According to ML-DFT-r2SCAN, a-Al2O3-La2O3-HfO2 (34.9 mol% Al2O3 and 23.8 mol% La2O3, balance HfO2) (remark: a learned potential made the glass) has a static dielectric constant of 16. At the ML-DFT-r2SCAN level, amorphous Si66Y34 oxynitride with 60% N (remark: a learned potential made the glass) shows a static dielectric constant of 12. According to ML-DFT-r2SCAN, amorphous Ta63Al37 oxide (remark: a learned potential made the glass) has a static dielectric constant of 13. At the ML-DFT-r2SCAN level, amorphous Y79Sc17Zr4 oxide (remark: a learned potential made the glass) shows a static dielectric constant of 19. According to ML-DFT-r2SCAN, a-TiO2-B2O3 (29 mol% B2O3, balance TiO2) (remark: a learned potential made the glass) has a static dielectric constant of 14. At the ML-DFT-r2SCAN level, amorphous Al2O3/ZrO2-doped HfO2 (12.4 mol% Al2O3 and 7.9 mol% ZrO2) (remark: a learned potential made the glass) shows a static dielectric constant of 17. According to ML-DFT-r2SCAN, a-P0.97Mg0.03OxNy (N/(N+O) = 0.33) (remark: a learned potential made the glass) has a static dielectric constant of 5.7. According to ML-DFT-r2SCAN, a-ZnO-WO3-HfO2-SnO2 (22 mol% WO3, 14 mol% HfO2 and 14 mol% SnO2, balance ZnO) (remark: a learned potential made the glass) has a static dielectric constant of 15. At the ML-DFT-r2SCAN level, a-Zr0.6Si0.28Hf0.12OxNy (N/(N+O) = 0.06) (remark: a learned potential made the glass) shows a static dielectric constant of 17. At the ML-DFT-r2SCAN level, amorphous La61Al39 oxynitride with 18% N (remark: a learned potential made the glass) shows a static dielectric constant of 21. At the ML-DFT-r2SCAN level, a-Al10P15Sb26Se49 (remark: a learned potential made the glass) shows a static dielectric constant of 21. According to ML-DFT-r2SCAN, a-As26Se56Te18 (remark: a learned potential made the glass) has a static dielectric constant of 15. According to ML-DFT-r2SCAN, a-Zr0.51Ta0.23Si0.17La0.09OxNy (N/(N+O) = 0.5) (remark: a learned potential made the glass) has a static dielectric constant of 24. According to ML-DFT-r2SCAN, a-Ag8Se73Te19 (remark: a learned potential made the glass) has a static dielectric constant of 19. At the ML-DFT-r2SCAN level, amorphous Al79B14Y7 oxide (remark: a learned potential made the glass) shows a static dielectric constant of 9. At the ML-DFT-r2SCAN level, a-Ti0.43Al0.32Ca0.25OxNy (N/(N+O) = 0.32) (remark: a learned potential made the glass) shows a static dielectric constant of 17. At the ML-DFT-r2SCAN level, a-Ge15Si39Te46 (remark: a learned potential made the glass) shows a static dielectric constant of 15. According to ML-DFT-r2SCAN, amorphous In28Te47S25 (remark: a learned potential made the glass) has a static dielectric constant of 24. According to ML-DFT-r2SCAN, a-GeO2-Ta2O5 (30.7 mol% Ta2O5, balance GeO2) (remark: a learned potential made the glass) has a static dielectric constant of 11. According to ML-DFT-r2SCAN, a-SnO2-MgO-Ga2O3 (28.1 mol% MgO and 4.2 mol% Ga2O3, balance SnO2) (remark: a learned potential made the glass) has a static dielectric constant of 14. At the ML-DFT-r2SCAN level, amorphous Hf71N16Si7Zr6 oxide (remark: a learned potential made the glass) shows a static dielectric constant of 17. At the ML-DFT-r2SCAN level, a-Ta2O5-SiO2-Y2O3 (31.9 mol% SiO2 and 14.3 mol% Y2O3, balance Ta2O5) (remark: a learned potential made the glass) shows a static dielectric constant of 15. At the ML-DFT-r2SCAN level, amorphous Al44Zn40Ga16 oxide (remark: a learned potential made the glass) shows a static dielectric constant of 10. At the ML-DFT-r2SCAN level, a-Al2O3-MgO-La2O3-SiO2 (23.6 mol% Al2O3, 19.3 mol% La2O3 and 11.4 mol% SiO2, balance MgO) (remark: a learned potential made the glass) shows a static dielectric constant of 13. According to ML-DFT-r2SCAN, a-Nb0.94Si0.06OxNy (N/(N+O) = 0.35) (remark: a learned potential made the glass) has a static dielectric constant of 29. According to ML-DFT-r2SCAN, amorphous Hf79Ta21 oxynitride with 30% N (remark: a learned potential made the glass) has a static dielectric constant of 23. According to ML-DFT-r2SCAN, a-MgO-GeO2-Y2O3 (30.7 mol% GeO2 and 13.6 mol% Y2O3, balance MgO) (remark: a learned potential made the glass) has a static dielectric constant of 12. According to ML-DFT-r2SCAN, amorphous Si67As33 oxide (remark: a learned potential made the glass) has a static dielectric constant of 4.7. At the ML-DFT-r2SCAN level, a-Si0.78Sr0.22O1.78 (remark: a learned potential made the glass) shows a static dielectric constant of 6.1. According to ML-DFT-r2SCAN, amorphous ZnO/Al2O3/B2O3-doped SiO2 (13 mol% ZnO, 6 mol% Al2O3 and 2.7 mol% B2O3) (remark: a learned potential made the glass) has a static dielectric constant of 4.7. According to ML-DFT-r2SCAN, amorphous Sn76Sr14Y10 oxide (remark: a learned potential made the glass) has a static dielectric constant of 15. According to ML-DFT-r2SCAN, a-SnO2-ZnO-SiO2-Ga2O3 (40.6 mol% ZnO, 11.5 mol% SiO2 and 4.2 mol% Ga2O3, balance SnO2) (remark: a learned potential made the glass) has a static dielectric constant of 13.